P6/mmm YB2(10-11) on Cm AlGa3N4(010) [wurtzite (11-20)]; ML-r²SCAN+rVV10 with HSE06 band edges (remark: this method failed a lab check); Schottky barrier height for electrons: 1.14 eV
P63mc MoN(10-11) on P-31m CaSb2O6(10-12); ML-r²SCAN+rVV10 with HSE06 band edges (remark: this method failed a lab check); Schottky barrier height for electrons: 0.43 eV
Fm-3m Cu(111) on Pnma Cd2GeAs4(001), fit 2; ML-r²SCAN+rVV10 with HSE06 band edges (remark: this method failed a lab check); Schottky barrier height for electrons: 0.60 eV
rutile-type IrO2(100)/tetragonal Cu2ZnSnSe4(100) stack; ML-r²SCAN+rVV10 with HSE06 band edges (remark: this method failed a lab check); Schottky barrier height for electrons: 0.31 eV
Fm-3m TiN(100) on R-3m Ba3V2O8(01-12); ML-r²SCAN+rVV10 with HSE06 band edges (remark: this method failed a lab check); Schottky barrier height for electrons: 0.52 eV
Fm-3m Cu(110) on R-3m GeSb2Te4(0001); ML-r²SCAN+rVV10 with HSE06 band edges (remark: this method failed a lab check); Schottky barrier height for electrons: -0.08 eV
orthorhombic Cu2SnTe3(010)/monoclinic HfS3(001) stack; ML-r²SCAN+rVV10 with HSE06 band edges (remark: this method failed a lab check); Schottky barrier height for electrons: 0.29 eV
Im-3m V(110) on Fm-3m MnO(100); ML-r²SCAN+rVV10 with HSE06 band edges (remark: this method failed a lab check); Schottky barrier height for electrons: 0.66 eV
orthorhombic Pd3B(010)/orthorhombic MgTe2O5(110) stack; ML-r²SCAN+rVV10 with HSE06 band edges (remark: this method failed a lab check); Schottky barrier height for electrons: 1.78 eV
orthorhombic V3B4(001)/α-CaF2(110) stack, coincidence cell 3; ML-r²SCAN+rVV10 with HSE06 band edges (remark: this method failed a lab check); Schottky barrier height for electrons: 2.05 eV
hexagonal C(0001)/orthorhombic Ag2SO4(011) stack; ML-r²SCAN+rVV10 with HSE06 band edges (remark: this method failed a lab check); Schottky barrier height for electrons: 1.56 eV
CsCl-type ErMg(100)/rhombohedral BaTiO3(11-20) stack; ML-r²SCAN+rVV10 with HSE06 band edges (remark: this method failed a lab check; 4f levels left out); Schottky barrier height for electrons: 0.27 eV
Pbcn Mo2C(010) on F-43m ZnS(110), fit 3; ML-r²SCAN+rVV10 with HSE06 band edges (remark: this method failed a lab check); Schottky barrier height for electrons: 1.29 eV
P4/mmm TiAlN2(001) [rock salt (100)] on Pnma CuSbS2(100); ML-r²SCAN+rVV10 with HSE06 band edges (remark: this method failed a lab check); Schottky barrier height for electrons: 0.60 eV
hexagonal Nb3S4(10-10)/orthorhombic Ge2ON2(110) stack; ML-r²SCAN+rVV10 with HSE06 band edges (remark: this method failed a lab check); Schottky barrier height for electrons: 1.57 eV
Fm-3m TaN(100) on I4/mmm Ba2ZrO4(110); ML-r²SCAN+rVV10 with HSE06 band edges (remark: this method failed a lab check); Schottky barrier height for electrons: 0.50 eV